Estimates, from a fitted model

# ML-estimated band-gap energy [eV]; ML-estimated bulk modulus B [GPa]
Ir0.28Cr0.72O2 = 0.44 250
Nd2MnGe2S6O = 2.34 65
Ag2GeO3 = 1.96 79
Cd0.05Se2Zn0.95 = 1.79 67
Ag2Cd(SnSe3)2 = 1.15 40
NaCeS1.88O0.12 = 2.32 50
H3P = 6.22 4.7
Ga1.5Sb0.5Te0.3 = 0.61 48
Na6V4Pb3S16 = 1.66 24
La4GaSbS9 = 2.27 56
CrH9Cl3N3 = 2.96 21
Ba0.95La0.05SnO3 = 3.59 170
AgEu2F7 = 3.88 77
Ce(GaS2)3 = 2.27 51
Zn0.86Cd0.14Te = 2.15 49
MgGa2Te4 = 1.80 30
GeBi2S5 = 1.44 35
CsInAg2S3 = 2.28 29
Gd0.97Nd0.03ScS3 = 2.03 80
Zn5Se4Cl2O12 = 4.65 40
Cs3Ta2SiSe11 = 1.61 16
Zn3SiO [Pnma] = 1.42 80
MgCl1.9I0.1 = 7.05 24
In0.18Ga0.82N = 2.68 180